Estimated by a model fitted to DFT

At the ML-predicted HSE06 level, Sc replacing a Ga atom next to interstitial N in wurtzite GaN shows an energy released by the reaction Sc_Ga(0) + N_i(+1) → Sc_Ga–N_i(+1) of 0.21 eV.

At the ML-HSE06 level, an extra Co atom between lattice sites in the first coordination shell of the In_Hf substitutional defect in monoclinic HfO2 shows an energy lowering upon pairing, In_Hf(-1) + Co_i(+1) → In_Hf–Co_i(0) of 0.47 eV.

According to estimated HSE06, the P_Al-V_O complex in α-Al2O3 has a binding energy of the -4 complex of 2.56 eV.

According to ML-predicted HSE06, substitutional Si on the C site paired with the Fe_C substitutional defect at nearest-neighbour distance in 4H-SiC [P63mc] has a binding energy (attraction positive) for Fe_C(0) + Si_C(0) → Fe_C–Si_C(0) of 0.38 eV.

According to ML-HSE06, the Te_Si-Fe_i complex in silicon (remark: shallow levels aren't counted) has a +1/0 ionization level above the VBM of 0.89 eV.

At the surrogate HSE06 level, the Mn_Al-Sn_Al pair in wurtzite AlN shows a binding energy (attraction positive) for Mn_Al(0) + Sn_Al(+1) → Mn_Al–Sn_Al(+1) of 0.09 eV.